| Formula | Space group | Functional | Remark | Result |
|---|---|---|---|---|
| NiAl(110) coating on BeO(11−20) | - | ML-r2SCAN+rVV10 with HSE06 band edges | - | Schottky barrier to the conduction band 4.97 eV |
| SrNb2O6 | Fddd | ML-HSE | - | estimated band-gap energy 4.37 eV |
| P-3m1 MgCl2(0001) on Fm-3m ErSb(100), fit 2 | - | ML-r2SCAN+rVV10 | this method failed a lab check | work per unit area to separate the interface into two free surfaces 0.22 J/m2 |
| Ba2HgO3 | R-3m | ML-r²SCAN | - | high-frequency dielectric constant 3.76 |